Output of a DFT surrogate for possibly hypothetical materials (not calculations).

ML-r2SCAN shifted to the HSE06 gap + SOC run on Li3ErBi2Se6 [C2/m] finished: coefficient of direct absorption for 589 nm light = 6.5 per μm
ML-DFT (r2SCAN) run on Ca2NiIr3Ge4 [P-4m2, tetragonal] finished: vl = 4.30 km s⁻¹
ML-DFT (r2SCAN) run on RuAl5 [P6_322, hexagonal] finished: stiffness coefficient c13 = 72 GPa
ML-r2SCAN+U run on Cd2NiTiO6 [P6_122, hexagonal] finished: vibrational contribution to the free energy at 1000 K = -222 meV/atom
ML-DFT (r2SCAN) run on Mg2IrAl [Fm-3m, cubic] finished: cohesion energy calculated with SO coupling = 3.77 eV/atom
ML-DFT (r2SCAN) run on CaLa3Mg6Ti2Fe3Pd6 [R3m, rhombohedral] finished: absorptive part of the interband relative permittivity at 1.25 eV = 30.3
ML-r2SCAN + SOC run on BaSiH6 [R-3m, rhombohedral] finished: valence-band spin-splitting strength αv = 0.0000 eV Å
ML-DFT (r2SCAN) run on Y3Sc3Pd2Ag [P-62m, hexagonal] finished: reflectivity at 633 nm = 55.6 %
ML-DFT (r2SCAN) run on CoRuGaAl [F-43m] finished: absorptive part of the interband relative permittivity at 1.25 eV = 22.0
ML-DFT (r2SCAN) run on Ti8IrSb2 [C2/m, monoclinic] finished: optical dielectric constant (real part, 633 nm) = 2.6
ML-DFT (r2SCAN) run on Hf2ZnSb [P2_1/m, monoclinic] finished: maximum ρλ over the transport axes = 36.3 ×10⁻¹⁶ Ω m²
ML-DFT (r2SCAN) run on Ta4Nb3Mn [P4/mmm, tetragonal] finished: ρ_calc = 12.9 g/cm³